Estimated by a model fitted to DFT

Formula	Functional	Work of separation [J/m²]
cubic YSe(100) on top of tetragonal TaO2(110)	ML-r2SCAN+rVV10	1.52
hexagonal Ta3AlC2(0001) on top of pyrite-type PdAs2(111)	ML-r2SCAN+rVV10	3.77